A N dopant on a S site (N_S) in TlAlGeS3 (P2_1/m) (at the chemical potential limit most favorable to the defect) was studied in ML-r²SCAN with HSE06 band edges (remark: further charges may be stable), where its E_form (EF at midgap) equals 1.19 eV. An interstitial H atom (H_i) in LiMg2AgAs2 (I-42d) was studied in an ML model of the study of a defect (r²SCAN+rVV10, against HSE06's band edges) (remark: further charges may be stable), where its mid-gap defect formation energy in the most favourable chemical-potential limit equals 1.84 eV. A Sn interstitial (Sn_i) in Ce3CuSnS7 (P6_3) was studied in an ML model of the study of a defect (r²SCAN+rVV10, against HSE06's band edges) (remark: further charges may be stable), where its mid-gap defect formation energy in the most favourable chemical-potential limit equals 2.51 eV. Co on In's site in InAl3As4 (P-43m) (in the growth that favours it most) was studied in ML-r²SCAN with HSE06 band edges (remark: further charges may be stable), where its E_form (EF at midgap) equals 1.18 eV. Interstitial Ne in Cd2GeAs4 (Pnma) was studied in an ML model of the study of a defect (r²SCAN, against HSE06's band edges) (remark: further charges may be stable), where its mid-gap defect formation energy in the most favourable chemical-potential limit equals 1.20 eV. An Al dopant on a Zn site (Al_Zn) in ZnSb2O6 (P4_2/mnm) (at the chemical potential limit most favorable to the defect) was studied in ML-r²SCAN with HSE06 band edges (remark: further charges may be stable), where its E_form (EF at midgap) equals -1.25 eV. A Ga interstitial (Ga_i) in Na2GaBO4 (P2_1/c) (at the chemical potential limit most favorable to the defect) was studied in ML-r²SCAN with HSE06 band edges (remark: further charges may be stable), where its E_form (EF at midgap) equals 2.45 eV. A Be dopant on a B site (Be_B) in BP (P6_3mc) (at the chemical potential limit most favorable to the defect) was studied in ML-r²SCAN with HSE06 band edges (remark: further charges may be stable), where its E_form (EF at midgap) equals 0.53 eV. Within ML-r²SCAN+rVV10 with HSE06 band edges, a Sb monovacancy (V_Sb) in ScCd3SbSe4 (Pm) (at the chemical potential limit most favorable to the defect) (remark: further charges may be stable) is found to have an E_form (EF at midgap) of 1.19 eV. Within an ML model of the study of a defect (r²SCAN, against HSE06's band edges, with one trapped carrier's self-interaction removed), a Cl dopant on an O site (Cl_O) in LuCuNb2O8 (P2/c) (remark: further charges may be stable) is found to have a mid-gap defect formation energy in the most favourable chemical-potential limit of 1.76 eV. A Cd-on-S antisite defect (Cd_S) in BaCd3S4 (P-43m) (at the chemical potential limit most favorable to the defect) was studied in ML-r²SCAN+rVV10 with HSE06 band edges (remark: further charges may be stable), where its E_form (EF at midgap) equals 1.16 eV. A Si dopant on an As site (Si_As) in Au3AsSe4 (Pmn2_1) (at the chemical potential limit most favorable to the defect) was studied in ML-r²SCAN with HSE06 band edges (remark: further charges may be stable), where its E_form (EF at midgap) equals 0.20 eV. A F dopant on a Te site (F_Te) in KBTe3 (P2_1/c) (at the chemical potential limit most favorable to the defect) was studied in ML-r²SCAN+rVV10 with HSE06 band edges (remark: further charges may be stable), where its E_form (EF at midgap) equals 1.27 eV. A Te dopant on a Sb site (Te_Sb) in BaMg2Sb2 (P-3m1) (at the chemical potential limit most favorable to the defect) was studied in ML-r²SCAN+rVV10 with HSE06 band edges (remark: further charges may be stable), where its E_form (EF at midgap) equals -0.02 eV. Within ML-r²SCAN with HSE06 band edges, Cs vacancy in Cs2AlBSe4 (I-4) (in the growth that favours it most) (remark: further charges may be stable) is found to have an E_form (EF at midgap) of -0.19 eV. Within an ML model of the study of a defect (r²SCAN+rVV10, against HSE06's band edges), a Sn dopant on a Cu site (Sn_Cu) in Cu2Ge2O5 (Cc) (remark: further charges may be stable) is found to have a mid-gap defect formation energy in the most favourable chemical-potential limit of 2.33 eV. A F dopant on an O site (F_O) in LiIn2PO2 (I-4m2) (at the chemical potential limit most favorable to the defect) was studied in ML-r²SCAN+rVV10 with HSE06 band edges (remark: further charges may be stable), where its E_form (EF at midgap) equals 0.05 eV. Cu vacancy in Cu2HgSiTe4 (I-42m) (in the growth that favours it most) was studied in ML-r²SCAN+rVV10 with HSE06 band edges (remark: further charges may be stable), where its E_form (EF at midgap) equals -0.03 eV. Within ML-r²SCAN+rVV10 with HSE06 band edges, a Te monovacancy (V_Te) in MgTe (P6_3mc) (at the chemical potential limit most favorable to the defect) (remark: further charges may be stable) is found to have an E_form (EF at midgap) of 1.95 eV. Within ML-r²SCAN with HSE06 band edges, Ho on Cd's site in AgCuCdSiS4 (I-4) (in the growth that favours it most) (remark: further charges may be stable) is found to have an E_form (EF at midgap) of 1.17 eV. A Mg dopant on a Na site (Mg_Na) in Na2Gd2HfSi3O12 (P-1) (at the chemical potential limit most favorable to the defect) was studied in ML-r²SCAN with HSE06 band edges (remark: further charges may be stable), where its E_form (EF at midgap) equals 0.20 eV. Within ML-r²SCAN+rVV10 with HSE06 band edges, a Te monovacancy (V_Te) in Cs2TeS2 (Cmc2_1) (at the chemical potential limit most favorable to the defect) (remark: further charges may be stable) is found to have an E_form (EF at midgap) of 0.71 eV. An As dopant on a Si site (As_Si) in Si3N4 (Fd-3m) (at the chemical potential limit most favorable to the defect) was studied in ML-r²SCAN with HSE06 band edges (remark: further charges may be stable), where its E_form (EF at midgap) equals 3.19 eV. Within ML-r²SCAN with HSE06 band edges, a Sc monovacancy (V_Sc) in ordered Sc0.8Ga0.2N (I4/m) (at the chemical potential limit most favorable to the defect) (remark: further charges may be stable) is found to have an E_form (EF at midgap) of 4.64 eV. Within ML-r²SCAN with HSE06 band edges, a Zr interstitial (Zr_i) in ordered Ti0.75Zr0.25O2 (P-1) (at the chemical potential limit most favorable to the defect) (remark: further charges may be stable) is found to have an E_form (EF at midgap) of -0.52 eV. A P dopant on a Si site (P_Si) in Be2SiS2Br4 (Ibam) was studied in an ML model of the study of a defect (r²SCAN+rVV10, against HSE06's band edges, with one trapped carrier's self-interaction removed) (remark: further charges may be stable), where its mid-gap defect formation energy in the most favourable chemical-potential limit equals 1.41 eV. Within ML-r²SCAN with HSE06 band edges, a B dopant on a Ge site (B_Ge) in ordered Ge0.5Si0.5O2 (P3_121) (at the chemical potential limit most favorable to the defect) (remark: further charges may be stable) is found to have an E_form (EF at midgap) of 0.98 eV. Within ML-r²SCAN with HSE06 band edges, an As-on-K antisite defect (As_K) in RbK2AlAs2 (Ibam) (at the chemical potential limit most favorable to the defect) (remark: further charges may be stable) is found to have an E_form (EF at midgap) of 1.25 eV. Sb vacancy in TlIn7Si14Sn2Sb8 (P312) (in the growth that favours it most) was studied in ML-r²SCAN with HSE06 band edges (remark: further charges may be stable), where its E_form (EF at midgap) equals 1.85 eV. Within ML-r²SCAN with HSE06 band edges, an O interstitial (O_i) in ZnV2O6 (C2/m) (at the chemical potential limit most favorable to the defect) (remark: further charges may be stable) is found to have an E_form (EF at midgap) of 2.63 eV. Within ML-r²SCAN+rVV10 with HSE06 band edges, a Mn interstitial (Mn_i) in Mg4MnTe4Se (I-4) (at the chemical potential limit most favorable to the defect) (remark: further charges may be stable) is found to have an E_form (EF at midgap) of 1.42 eV. Within ML-r²SCAN with HSE06 band edges, an interstitial H atom (H_i) in Lu2Zr4O11 (C2/c) (at the chemical potential limit most favorable to the defect) (remark: further charges may be stable) is found to have an E_form (EF at midgap) of 0.70 eV.